Calculated results with some random noise added

baddeleyite-type HfO2, W in place of one Hf atom beside S in place of one O atom | approximate HSE06 (remark: a level of S_O–W_Hf may be missing) | energy lowering upon pairing, S_O(+2) + W_Hf(+2) → S_O–W_Hf(+4): -0.58 eV